| formula | symmetry | case | theory | remark | result |
|---|---|---|---|---|---|
| Fe46La54 amorphous alloy | - | - | ML-r2SCAN | a learned potential made the glass | E_form 0.16 eV/atom |
| cubic RbBr(110)/cubic IrP3(110), fit 2 | - | - | ML-r²SCAN+rVV10 with HSE06 band edges | - | barrier height for holes going from RbBr to IrP3 -3.85 eV |
| In0.125Al0.3125Ga0.5625As/SiGe (Ge fraction 0.59375) heterostructure, coherently strained to (001)-oriented GaAs | - | - | ML-HSE06 + SOC | this method failed a lab check | barrier height for electrons going from In0.125Al0.3125Ga0.5625As to Si0.40625Ge0.59375 -0.27 eV |
| Cu3SiTe | No. 166 | - | ML-r²SCAN+rVV10 | - | ħω_p 4.75 eV |
| Zr6Ti2V8Cr2Re | No. 148 | - | ML-r2SCAN | - | formation enthalpy 0.02 eV/atom |
| Tb2Ni6Al9Sn | No. 191 | - | ML-r2SCAN | - | formation enthalpy -0.63 eV/atom |
| AlSn on a-SiO2 | - | - | ML-r2SCAN | a learned potential made the glass; this method failed a lab check | eWF 4.19 eV |
| platinum (Pt) | No. 225 | single yttrium impurity atom | ML-r2SCAN | - | ΔH_sol (elemental solute reference) -3.85 eV |
| Mg8Ga4TiO16 | No. 2 | - | ML-r2SCAN | without LO-TO splitting | top zone-centre optical mode 714 1/cm |
| Sr2Cd6S3OF8 | R3m | - | ML-r2SCAN | - | estimated band-gap energy 1.87 eV |
| Ni(001)/Si-ended RuSi(111) | - | - | ML-r²SCAN+rVV10 | this method failed a lab check | work of separation (WoS) 3.95 J/m^2 |
| La2Pt3CuSi4 | No. 115 | - | ML-r2SCAN | - | modulus of rigidity 64 GPa |
| AlGaAs (Al fraction 0.875)/InAsP (P fraction 0.25) heterostructure, coherently strained to (001)-oriented GaP0.9375Sb0.0625 | - | - | ML-HSE06 + SOC | this method failed a lab check | barrier height for electrons going from Al0.875Ga0.125As to InAs0.75P0.25 -0.51 eV |
| VSnGeTe3 | No. 62 | - | ML-r²SCAN+rVV10 | - | bulk modulus B0 36.3 GPa |
| C28Ni14Cl2S4 | No. 2 | - | ML-r²SCAN+rVV10 | - | formation enthalpy 0.03 eV/atom |
| Ni3SnO5 | No. 14 | - | ML-HSE06 | - | electronic part of the relative permittivity (εel) 4.42 |
| Tl2Ba3O6 | No. 139 | - | ML-r2SCAN | - | estimated band-gap energy 0.18 eV |
| TbCoC | No. 131 | - | ML-r2SCAN | - | modulus of rigidity 65 GPa |
| GeSe2 | I-42d | As on Se's site | ML-HSE06 | further charges may be stable | (0/-1) level relative to the valence band maximum 1.28 eV |
| BaSr2YSi2Pt8Rh2 | P-6m2 | - | ML-r2SCAN | - | bulk modulus B0 135 GPa |
| a-Ga16Sn14Te70 | - | - | ML-r²SCAN+rVV10 | a learned potential made the glass | ρ 5.68 g/cm^3 |
| PbMgI4 | No. 10 | - | ML-r²SCAN+rVV10 | - | modulus of rigidity 8.0 GPa |
| amorphous Zr53Mo47 oxynitride with 27% N | - | - | ML-r²SCAN+rVV10 | a learned potential made the glass | ρ 5.66 g/cm^3 |
| K(110) on LiNbO3(11−20) (lithium niobate structure) | - | - | ML-r²SCAN+rVV10 | this method failed a lab check | work of separation (WoS) 0.71 J/m^2 |
| Cs2TlCrCl6 | No. 55 | - | ML-r²SCAN+U+rVV10 | - | hole effective mass mh* 1.62 m_0 |
| C4H11NO6P2(011) slab | No. 2 | - | ML-r²SCAN+rVV10 | - | ionisation energy 6.88 eV |
| cubic Ba3SnO(110)/orthorhombic Ag2SeO4(011), fit 2 | - | - | ML-r²SCAN+rVV10 | this method failed a lab check | work of interfacial separation 2.29 J/m^2 |
| Fm-3m TaC(100) on Fm-3m Al(110) | - | - | ML-r²SCAN+rVV10 | this method failed a lab check | work of interfacial separation 1.74 J/m^2 |
| SrZn(SeO4)2 | I-4 | - | ML-HSE06 | - | estimated band-gap energy 5.09 eV |
| Rh2PdAl8 | No. 2 | - | ML-r2SCAN | without LO-TO splitting | top zone-centre optical mode 403 1/cm |
| MnLaS4 bilayer | - | - | ML-r²SCAN+rVV10 | this method failed a lab check | interlayer separation energy 0.382 J/m^2 |
| ZnS0.25Se0.75/In0.1875Al0.8125As0.0625P0.9375 on GaAs(001) | - | - | ML-HSE06 + SOC | this method failed a lab check | barrier height for electrons going from ZnS0.25Se0.75 to In0.1875Al0.8125As0.0625P0.9375 -0.13 eV |